Predictions of a model fitted to DFT for materials that may not exist (not simulated directly):

compound  space group  theory  shear modulus [GPa]
K3C(O2)4  I-42m  ML-DFT (r2SCAN)  12.4
monoclinic RbNaCd₃O₄  Cm  ML-hybrid DFT (HSE06)  20.4
Sr3MgHf3ZrO12  P1  ML-DFT (r2SCAN)  96
triclinic C₄H₅AgN₄S₂  P1̄  ML-r2SCAN+rVV10  6.6